Estimates, from a fitted model

For each compound: ML-estimated Poisson's ratio ν; ML-estimated formation enthalpy [eV per atom]; ML-estimated melting point T_m [kelvin]; ML-estimated highest phonon frequency [cm⁻¹]; ML-estimated Debye temperature [K]
NbN₀.₀₂₆₁C₀.₈₄₃₉: 0.22 -0.70 3094 712 670
HfCr4C4O: 0.28 -0.54 2129 842 572
Ge2V2O: 0.27 -0.95 1542 475 386
Cd₁.₈₈Co₀.₁₂Ge: 0.34 0.02 696 200 203
Tm₀.₉Dy₀.₁: 0.23 -0.09 1679 139 189
ZrSeO3: 0.30 -2.37 1464 808 342
AuGe₄Hf₂K₃: 0.26 -0.46 1331 293 208
TiNb4CAl4: 0.22 -0.53 2176 637 504
FeAlNi: 0.30 -0.38 1462 358 429
tetragonal MnAgTe₂ (I-42d): 0.39 -0.27 962 180 133
Sm₂CaAl₂O₇: 0.23 -3.65 2070 747 604
Ta₂Ge: 0.28 -0.38 2531 276 345
Nb0.99Rh0.01: 0.40 -0.04 2649 215 269
Ba0.42Ni4Sb11.23Sn0.77: 0.27 -0.23 1064 220 259
BaDy2Al2O7: 0.25 -3.66 2055 756 515
Zr₂InNi₂Sb: 0.28 -0.73 1688 245 361